Machine-learning estimates, not calculations

Crystal & Functional & Remark & Work of separation [J/m²] \\
\hline
A15 W(110) on tetragonal Nb5Se4(110) & surrogate r²SCAN+rVV10 & - & 2.77 \\
pyrochlore Bi2Ru2O7(100) on cubic MgS(100) & surrogate r²SCAN+rVV10 & this method failed a lab check: work of separation & 1.01 \\
orthorhombic PdGe(011) on orthorhombic MgTe2O5(010) & surrogate r²SCAN+rVV10 & this method failed a lab check: work of separation & 0.79 \\
P21/m Ir4Si5(001) on P4/nmm LaOF(101) & surrogate r²SCAN+rVV10 & this method failed a lab check: work of separation & 1.58 \\